Calculated results with some random noise added

Compound; Symmetry; Case; Method; Remark; Result
4H-SiC; -; N_i interstitial; approximate HSE06; N_i can rearrange into a lower defect; position of the +1/0 level above the VBM 0.89 eV
wurtzite GaN; P63mc; Sc-on-Ga substitution as a nearest neighbour of Be substituting for Ga; approximate HSE06; -; location of ε(0/-1) above the valence band edge 0.74 eV